# Machine-learning estimates for known or invented materials (not first-principles results)

ML-HSE06 run on Al8Bi7F3H2K15NSe28 (#1) finished: estimated energy gap = 2.4 eV
ML-HSE06 run on BeCs2GeS4 (#70) finished: estimated energy gap = 3.8 eV